{"compound": "MgHPO3·H2O", "space_group": "Ama2, no. 40", "method": "ML-r²SCAN+U", "estimated Eg [eV]": 6.4}